Estimates, from a fitted model

# ML-estimated elastic stiffness constant C11 [gigapascals]; ML-estimated coefficient of thermal conductivity [W m⁻¹ K⁻¹]; ML-estimated linear thermal expansion coefficient [ppm/°C]; ML-estimated volume per atom [Å³]
hexagonal KCu2 (P6_3/mmc, #194) | 67 54 27 22